At the ML-r²SCAN+rVV10 level, orthorhombic AgYSrTeSe2 (Cmcm) shows a bulk modulus (K) of 43 GPa. At the ML-DFT (r2SCAN) level, trigonal Al8PdSc3 (P3m1) shows a bulk modulus (K) of 99 GPa. According to ML-DFT (r2SCAN), orthorhombic Ni8Cu4Ca9 (Immm) has a bulk modulus (K) of 56 GPa. At the ML-DFT (r2SCAN) level, tetragonal CuBeO2 (P4/mmm) shows a bulk modulus (K) of 181 GPa. According to ML-DFT (r2SCAN), cubic InCuCoHf (F-43m) has a bulk modulus (K) of 137 GPa. At the ML-DFT (r2SCAN) level, monoclinic W3ScYSe2O16 (C2/c) shows a bulk modulus (K) of 57 GPa. According to ML-DFT (r2SCAN), orthorhombic Sn4IrRuMg2 (Amm2) has a bulk modulus (K) of 98 GPa. At the ML-r²SCAN+rVV10 level, monoclinic C14H10O6Np (C2/m) shows a bulk modulus (K) of 13 GPa. According to ML-DFT (r2SCAN), tetragonal Pt2Rh4Sr (I4/mmm) has a bulk modulus (K) of 182 GPa. At the ML-r²SCAN+rVV10 level, Ga4SnBi2Te (I-42m) shows a bulk modulus (K) of 46 GPa. At the ML-DFT (r2SCAN) level, orthorhombic LiClO2 (Cmcm) shows a bulk modulus (K) of 29 GPa. At the ML-DFT (r2SCAN) level, cubic CdAu2Nd2 (Pm-3m) shows a bulk modulus (K) of 76 GPa. At the ML-DFT (r2SCAN) level, monoclinic Zr3AlBi3O12 (Pc) shows a bulk modulus (K) of 113 GPa. According to ML-DFT (r2SCAN), rhombohedral Co3Cr3Si2 (R3m) has a bulk modulus (K) of 195 GPa. According to ML-DFT (r2SCAN), ErMn2Si2 (I4/mmm) has a bulk modulus (K) of 118 GPa. At the ML-DFT (r2SCAN) level, tetragonal SnCoCa (I-4) shows a bulk modulus (K) of 50 GPa. According to ML-DFT (r2SCAN), orthorhombic PtScCa (Pnma) has a bulk modulus (K) of 66 GPa. At the ML-DFT (r2SCAN) level, tetragonal FeTaNb6 (P4/mmm) shows a bulk modulus (K) of 170 GPa. At the ML-DFT (r2SCAN) level, triclinic Cu3Ga2Al14Sc3Zr2 (P1) shows a bulk modulus (K) of 102 GPa. According to ML-DFT (r2SCAN), Ca8Mg2Pt (C2/m) has a bulk modulus (K) of 24 GPa. At the ML-DFT (r2SCAN) level, triclinic Re2KCs3N6 (P-1) shows a bulk modulus (K) of 29 GPa. According to ML-DFT (r2SCAN), HfScAlZn9Fe4 (Cmc21) has a bulk modulus (K) of 110 GPa. At the ML-DFT (r2SCAN) level, tetragonal GaIrNiHf (I-4m2) shows a bulk modulus (K) of 204 GPa. According to ML-DFT (r2SCAN), tetragonal InAu4Ba2Si3 (P-4m2) has a bulk modulus (K) of 79 GPa. At the ML-DFT (r2SCAN) level, orthorhombic AgLa3N2 (Pmmn) shows a bulk modulus (K) of 69 GPa. According to ML-DFT (r2SCAN), orthorhombic MnGeTe (Pbca) has a bulk modulus (K) of 54 GPa. According to ML-r²SCAN+U, orthorhombic Ga5CoSr (P212121) has a bulk modulus (K) of 71 GPa. According to ML-DFT (r2SCAN), rhombohedral Ir3Ni4 (R3) has a bulk modulus (K) of 269 GPa. According to ML-DFT (r2SCAN), monoclinic AgBa8N2 (C2/m) has a bulk modulus (K) of 9 GPa. According to ML-DFT (r2SCAN), tetragonal Ta4Ge6Mo2W9 (P-4m2) has a bulk modulus (K) of 254 GPa. At the ML-DFT (r2SCAN) level, tetragonal Zn2AuYGe (I4mm) shows a bulk modulus (K) of 98 GPa. According to ML-r²SCAN+U, tetragonal V21Li9O40 (I-4) has a bulk modulus (K) of 150 GPa.